Formula; Method; Remark; Zero-frequency dielectric constant
amorphous silicon gallium indium oxide (Ga/(Si+Ga+In) = 0.35, In/(Si+Ga+In) = 0.11); ML-r²SCAN; a learned potential made the glass; 6.7
amorphous BAlON (34.8 at.% B, 6.6 at.% Al, 51.6 at.% O and 7 at.% N); ML-r²SCAN; a learned potential made the glass; 4.2
amorphous Al62Hf23Zr15 oxide; ML-r²SCAN; a learned potential made the glass; 13
amorphous germanium titanium lead oxide (Ti/(Ge+Ti+Pb) = 0.16, Pb/(Ge+Ti+Pb) = 0.12); ML-r²SCAN; a learned potential made the glass; 9
amorphous hafnium lanthanum zirconium niobium oxide (La/(Hf+La+Zr+Nb) = 0.31, Zr/(Hf+La+Zr+Nb) = 0.24, Nb/(Hf+La+Zr+Nb) = 0.13); ML-r²SCAN; a learned potential made the glass; 23
amorphous Y-doped Sc2O3 (20 cation % Y); ML-r²SCAN; a learned potential made the glass; 20
amorphous Ta61Ca39 oxide; ML-r²SCAN; a learned potential made the glass; 16
amorphous barium tantalum germanium oxide (Ta/(Ba+Ta+Ge) = 0.31, Ge/(Ba+Ta+Ge) = 0.17); ML-r²SCAN; a learned potential made the glass; 14